crystal	space group	case	method	result
trigonal Li$_{2}$MnTi$_{3}$O$_{8}$	P31c, trigonal	at T = 300 K	ML-r2SCAN+U	frequency at which the normalised accumulated lattice thermal conductivity reaches 90% 209 1/cm
Ba4SrY2MgSc	P21	-	ML-DFT-r2SCAN	bandwidth of hyperbolic dispersion 0.000 eV